Estimates only: a machine-learned model predicted what each named method would give, and no value below is a calculation or measurement. Some random noise has been added.

The ML-hybrid DFT (HSE06) functional places the Eb (> 0 is attractive) for neutral pair from neutral constituents for Re on Ge's site next to interstitial B in diamond-cubic Ge (Fd-3m) at about 2.1 eV.
The ML-hybrid DFT (HSE06) number for the binding energy (positive if they attract) (between neutral defects) of the complex formed by substitutional Se on the Ge site and substitutional Bi on the Si site (SeGe–BiSi) in zincblende Si0.5Ge0.5 (F-43m, alloy with ordered site occupancy) is about 1.3 eV.
The binding energy Eb (positive = bound) for neutral defects that ML-hybrid DFT (HSE06) assigns to the complex formed by a substitutional Ru dopant and a substitutional N dopant in diamond-cubic Ge (Fd-3m) is 1.63 eV.
For Co at an interstitial site attached to the Si4V cluster in diamond-cubic germanium, the interstitial trapping energy (energy before capture minus energy after, neutral charge states throughout) at the ML-hybrid DFT (HSE06) level of theory is 4.3 eV.
